# Predictions of a model fitted to DFT for possibly hypothetical materials (not calculations)

We ran ML-r²SCAN on Sr2Ni5Ga9 in I4/mmm and found that its plasma frequency is 3.28 eV. When Ti4Ni15Ga in P4/mmm is calculated with ML-r²SCAN, the plasma frequency is 2.08 eV.